Estimates, from a fitted model

# ML-estimated phononic thermal conductivity [W m⁻¹ K⁻¹]; ML-estimated melting point [K]; ML-estimated volume per atom V₀ [Å³ per atom]; ML-estimated highest phonon frequency [cm⁻¹]
Hf4.85Ti0.15Ge0.53Sn3, 3.6 2100 21.1 260
WSO, 62 1800 14.67 640
monoclinic Eu3InSb3 (No. 14), 0.8 1400 32.9 170
AlVFe1.75Co0.25, 22 1800 11.90 400
Mo0.92Si0.08Se2, 16 1500 20.3 420
Be2CaSb2, 7.5 1500 21.7 450
K2SnAs2, 1.1 910 33.0 250
HfHo2Se5, 1.6 1800 23.0 230
As6Ga2Sr5, 1.4 1500 27.4 250
Cu0.35Ag0.65InTe2 (I-42d), 1.6 1000 31.6 180
Cu0.21Tl0.79InSe2, 0.53 920 28.0 220
tetragonal CuOSbSe (No. 129), 1.3 1100 16.84 430
orthorhombic Fe0.4Ni0.6As (No. 62), 3.8 1100 13.96 310
AsNbOs, 17 2000 16.50 260
C1.2Ge2.8H5O2, 2.9 460 12.77 2500
Co0.25Ni0.75As, 5.1 1200 14.15 310
GaAs0.99Bi0.01, 21 1400 22.8 270
S2SbTa, 6.4 1500 21.1 400
ISSb2, 0.73 730 31.6 270
Sm2Zn5Sn, 2.4 1300 20.3 200
MgNd3Sn5, 2.0 1400 26.8 210
NiSn3, 2.0 830 21.1 200
Cu3P7Sn, 3.9 1000 17.91 450
SSbSr, 1.5 1400 28.5 280